LaNi₂(100) [Fd3̄m] on top of InGaN₂(110) [Pmc2₁] [wurtzite (10-10)] by ML-r²SCAN+rVV10 (remark: this method failed a lab check) => ideal work of separation 2.8 J/m2
SrPd₃Hf₄O₁₂ (space group Im3̄), hafnium vacancy diffusion, ion charge: 3, path: the easiest by ML-r²SCAN on a learned potential's paths => Em 3.7 eV